Estimates, from a fitted model

# ML-estimated band gap [eV]; ML-estimated Debye temperature [K]; ML-estimated incompressibility [gigapascals]; ML-estimated mean atomic volume [Å³]
LaCu0.7Mn0.3O3: 0.96, 396, 140, 12.13
La2.51Ca0.49Te4: 1.04, 205, 54, 32.1
hexagonal Mg2TeSe (space group No. 186): 3.50, 223, 46, 29.1
tetragonal LiGa0.8In0.2Te2 (space group No. 122): 1.96, 188, 30, 29.7
K0.6Li1.4HfTeO6: 4.06, 522, 130, 11.48
Mn0.8Co0.2Pb2O4: 1.67, 235, 60, 14.77
TiCo0.64Ni0.36O3: 2.22, 568, 180, 10.31
Bi3S2NO11: 3.61, 263, 60, 13.83
Cs4Sn5S12: 2.40, 168, 18, 30.2
In0.99Ga0.01SnAsS: 0.74, 201, 40, 25.0
BaCdGeS4: 3.31, 227, 35, 26.2
K2Zr3La2S10: 2.02, 249, 37, 26.0
NaLa9PbO15: 4.34, 354, 110, 16.28
Mn2Bi2O7 (space group P3121): 1.32, 344, 100, 12.08
Rb0.94K0.06PrSe2: 2.90, 208, 35, 32.5
Ag2Nb4Se4O19: 3.03, 348, 55, 13.98